ML-r²SCAN predicts that Tl<sub>2</sub>NiSbS<sub>3</sub>O(1 1 1) (Pbca) has a surface energy σ of 0.2 J m-2.
ML-GGA-PBEsol gives Sc<sub>3</sub>Ag<sub>4</sub>Mo<sub>2</sub>Ru<sub>2</sub>O<sub>16</sub>(0 0 1) (Amm2) a surface energy σ of 0.8 J m-2.